Estimates, from a fitted model

For each compound: ML-estimated formation energy [eV/atom]; ML-estimated bulk modulus K [GPa]; ML-estimated thermal conductivity [W/(m K)]; ML-estimated highest optical mode frequency [THz]; ML-estimated melting point [K]
LiB is -0.27 67 27 30 1429
Ba₂Pd₃F₁₀ (barium palladium fluoride) is -2.64 55 2.0 15 1115
Fe6Ru is 0.03 170 41 8.9 1634
Er4Te3S3 is -1.92 56 1.6 8.4 1782
MoCl4 (I41/amd) is -1.02 18 3.1 13 578
intermetallic Y₃Al is -0.31 52 8 6.3 1478
GdMg₂SF₅ is -3.60 80 2.7 17 1510
N₆Cl₄O₂ is 0.12 7.3 1.7 48 233
Cu2Mo (P63/mmc) is 0.09 190 37 7.9 1473
Pr₂MoOs₂Cl₄O₈ is -2.10 61 1.9 26 1207
Fe₂TeF₄ is -2.04 50 1.8 15 1035
intermetallic Mn₅Eu is -0.08 65 3.4 8.3 1283
NiClLaNb₂O₇ is -2.78 100 1.8 27 1724
intermetallic Co₈.₈₄Mo₄.₁₆ is -0.03 250 20 9.2 1669
intermetallic HfTa₂ (#227) is -0.04 150 18 5.7 2568
Fe3Zn3N5 is -0.18 150 11 21 1389